Machine-learning estimates, not calculations

monoclinic HfO2 (P21/c), Cu on Hf's site next to Y on Hf's site
functional: ML-predicted HSE06
remark: shallow levels aren't counted
transition level above valence band (0/-1): 0.89 eV